Estimates for ideal, clean interfaces

- R-3c InF3(01-12)/Pnma LaYO3(110) junction: surrogate r2SCAN+rVV10 work of separation (WoS) 1.81 J m⁻²
- interface between Ag(111) and B-terminated aluminium diboride-structured MgB2(10−14): surrogate r2SCAN+rVV10 (remark: this method has passed no lab check, and failed one on pairs that react) interfacial cleavage energy 1.77 J m⁻²
- Pm-3m NdCd(100)/F-43m BeS(100) junction: surrogate r2SCAN+rVV10 (remark: this method failed a lab check: work of separation) work of separation (WoS) 2.01 J m⁻²
- Pnma Ru2Si(001) on Fm-3m HfN(100): surrogate r2SCAN+rVV10 work of separation (WoS) 3.41 J m⁻²